Output of a DFT surrogate for real and hypothetical materials:

[ML-r²SCAN] orthorhombic Sr2CaAlO4Br (Fmmm): C33 = 147 GPa
[ML-r²SCAN] ZrB (Pnma): C33 = 350 GPa